ML estimates (not first-principles results):

amorphous tin indium hafnium zirconium oxide (In/(Sn+In+Hf+Zr) = 0.36, Hf/(Sn+In+Hf+Zr) = 0.16, Zr/(Sn+In+Hf+Zr) = 0.07) was studied in ML-r2SCAN+rVV10 (remark: a learned potential made the glass), where its ⟨CN_cation⟩ equals 5.93.
Within ML-r2SCAN, LaNi2Au4 in I4/mmm is found to have a N(EF) with SOC of 0.572 per eV per atom.
Within ML-r2SCAN, Hf44WB90 in Cmmm is found to have an absorption cross section per unit volume of a small sphere in water from 700 to 1350 nm of 5.53 μm²/μm³.
Within ML-r2SCAN, MgNi3B2Mo3Ru8 in P4/mbm is found to have a B of 273 GPa.
Within ML-r2SCAN, PtZrNi in P4/mmm is found to have a total solar absorptance of an opaque surface of 43.4 %.
K2As2SO6 in P2_1/m was studied in ML-HSE06, where its estimated minimum direct energy gap equals 5.21 eV.
Within ML-r2SCAN+rVV10 shifted to the HSE06 gap, MnGe3Mo3Se3S11 in P3m1 is found to have a real part of the refractive index at 589 nm with the electric field perpendicular to c of 3.90.
CaDy14ZrSe6S18 in C2 was studied in ML-HSE06, where its RI equals 2.44.